# Machine-learning estimates for real and hypothetical materials (not first-principles results)

compound; symmetry; case; theory; ionization energy [eV]
SeS; I4/mcm, no. 140; (110) face, from the bulk band edges; ML-r2SCAN+rVV10; 5.24
In(OH)2I; P21/m, no. 11; (100) face, from the bulk band edges; ML-r2SCAN+rVV10; 6.13
SrPb3S4; P4/mmm, no. 123; (001) face, from the bulk band edges; ML-r2SCAN+rVV10; 4.27
ScFeH6; R-3, no. 148; (13-41) face, from the bulk band edges; ML-HSE06 hybrid DFT; 6.46
MnTaWO6; P42nm, no. 102; (100) face, from the bulk band edges; ML-r2SCAN+U; 6.44
Mg2NbMoO6; R3, no. 146; (11-23) face, from the bulk band edges; ML-r2SCAN+U; 5.59
La2Se2Po; I4/mmm; (103) surface, from the bulk band edges; ML-r2SCAN meta-GGA; 4.48
Ba3V2H2O5; Immm, no. 71; (001) face, from the bulk band edges; ML-HSE06 hybrid DFT; 2.34
Li6V6Si6MoO28; Pbcn, no. 60; (010) face, from the bulk band edges; ML-HSE06 hybrid DFT; 5.52
YbSbO4; P2/c, no. 13; (010) face, from the bulk band edges; ML-HSE06 hybrid DFT; 8.84
TiGeO3; I4/m, no. 87; (110) face, from the bulk band edges; ML-r2SCAN meta-GGA; 5.79
NaGeSb; P63mc, no. 186; (11-20) face, from the bulk band edges; ML-r2SCAN+rVV10; 3.74
Sc10Tl3Co3O24; Pbcn, no. 60; (110) face, from the bulk band edges; ML-HSE06 hybrid DFT; 6.59
K2PdCl6; Fm-3m, no. 225; (110) face, from the bulk band edges; ML-r2SCAN+rVV10; 7.59
NaLiCoO3; C2/c, no. 15; (100) face, from the bulk band edges; ML-HSE06 hybrid DFT; 5.60
Rb2WS4; Pnma, no. 62; (100) face, from the bulk band edges; ML-r2SCAN+rVV10; 5.29
TlGeAsS4; Pna21, no. 33; (110) face, from the bulk band edges; ML-r2SCAN+rVV10; 5.75
SrZn(SO4)2; R-3, no. 148; (11-23) face, from the bulk band edges; ML-HSE06 hybrid DFT; 8.99
Ag9SbTe2As2S6Br4; P21/c; (11-2) surface, from the bulk band edges; ML-HSE06 hybrid DFT; 6.11
Mg2PN3; Cc, no. 9; (001) face, from the bulk band edges; ML-r2SCAN meta-GGA; 5.17
Si2Te2Se6; P21/c, no. 14; (100) face, from the bulk band edges; ML-HSE06 hybrid DFT; 5.65
PtO2; I41/amd, no. 141; (001) face, from the bulk band edges; ML-r2SCAN meta-GGA; 7.30
CdSiS2; I-42d, no. 122; (001) face, from the bulk band edges; ML-HSE06 hybrid DFT; 5.90
Mg2Zn2NiH2O6; Cm; (110) surface, from the bulk band edges; ML-r2SCAN meta-GGA; 4.95